# Neural-network predictions for known or invented materials

With ML-r2SCAN+rVV10, we obtain for a-(La<sub>2</sub>O<sub>3</sub>)<sub>0.38</sub>(Al<sub>2</sub>O<sub>3</sub>)<sub>0.37</sub>(P<sub>2</sub>O<sub>5</sub>)<sub>0.25</sub> (remark: a learned potential made the glass) a density (d) of 4.39 g/cm³.
Calculations on a-(SiO<sub>2</sub>)<sub>0.595</sub>(MgO)<sub>0.379</sub>(Y<sub>2</sub>O<sub>3</sub>)<sub>0.026</sub> with ML-r2SCAN+rVV10 (remark: a learned potential made the glass) yield a density (d) of 2.79 g/cm³.
With ML-r2SCAN+rVV10, we obtain for amorphous P oxide (remark: a learned potential made the glass) a density (d) of 2.58 g/cm³.
Calculations on amorphous Al61Si25K14 oxide with ML-r2SCAN+rVV10 (remark: a learned potential made the glass) yield a density (d) of 2.60 g/cm³.
Calculations on a-In<sub>2</sub>O<sub>3</sub>–Al<sub>2</sub>O<sub>3</sub> (51 mol% In<sub>2</sub>O<sub>3</sub>, 49 mol% Al<sub>2</sub>O<sub>3</sub>) with ML-r2SCAN+rVV10 (remark: a learned potential made the glass) yield a density (d) of 5.22 g/cm³.
Calculations on a-ZrO<sub>2</sub>–TeO<sub>2</sub> (61 mol% ZrO<sub>2</sub>, 39 mol% TeO<sub>2</sub>) with ML-r2SCAN+rVV10 (remark: a learned potential made the glass) yield a density (d) of 5.34 g/cm³.
Calculations on a-Si<sub>0.92</sub>Nb<sub>0.08</sub>O<sub>0.78</sub>N<sub>0.84</sub> with ML-r2SCAN+rVV10 (remark: a learned potential made the glass) yield a density (d) of 3.01 g/cm³.
Calculations on a-Si<sub>0.84</sub>Al<sub>0.16</sub>O<sub>0.96</sub>N<sub>0.64</sub> with ML-r2SCAN+rVV10 (remark: a learned potential made the glass) yield a density (d) of 2.73 g/cm³.
Calculations on a-In<sub>2</sub>O<sub>3</sub>–SnO<sub>2</sub>–Ga<sub>2</sub>O<sub>3</sub> (48.8 mol% In<sub>2</sub>O<sub>3</sub>, 37.4 mol% SnO<sub>2</sub>, 13.8 mol% Ga<sub>2</sub>O<sub>3</sub>) with ML-r2SCAN+rVV10 (remark: a learned potential made the glass) yield a density (d) of 6.59 g/cm³.
Calculations on a-Ge<sub>9</sub>As<sub>40</sub>Se<sub>51</sub> (at.%) with ML-r2SCAN+rVV10 (remark: a learned potential made the glass) yield a density (d) of 4.39 g/cm³.
Calculations on a-Si<sub>0.44</sub>Al<sub>0.35</sub>Sr<sub>0.21</sub>O<sub>0.93</sub>N<sub>0.46</sub> with ML-r2SCAN+rVV10 (remark: a learned potential made the glass) yield a density (d) of 3.26 g/cm³.
Calculations on amorphous Ge40Ni34Pb26 oxide with ML-r2SCAN+rVV10 (remark: a learned potential made the glass) yield a density (d) of 5.96 g/cm³.